PtCo$_{2}$Zr$_{5}$ (P6$_{3}$cm) | ML-DFT (r2SCAN) | plasma frequency: 1.89 eV